junction between PbSnO3 and Ca0.5Pb0.5SnO3, strained to K0.5Na0.5Ta0.5Nb0.5O3 (001) by an ML model of a dielectric-dependent hybrid + SOC (remark: this method failed a lab check) -> valence band offset (PbSnO3 relative to Ca0.5Pb0.5SnO3) -0.2 eV
junction between LaScO3 and PbSnO3, strained to KTaO3 (001) by an ML model of a dielectric-dependent hybrid + SOC (remark: this method failed a lab check) -> valence band offset (LaScO3 relative to PbSnO3) -0.5 eV
junction between KNbO3 and KTa0.25Nb0.75O3, strained to LaAl0.75Sc0.25O3 (001) by an ML model of a dielectric-dependent hybrid + SOC (remark: this method failed a lab check) -> valence band offset (KNbO3 relative to KTa0.25Nb0.75O3) 0.1 eV
junction between KNb0.75Sb0.25O3 and NaSbO3, strained to KTaO3 (001) by an ML model of a dielectric-dependent hybrid + SOC (remark: this method failed a lab check) -> valence band offset (KNb0.75Sb0.25O3 relative to NaSbO3) 0.3 eV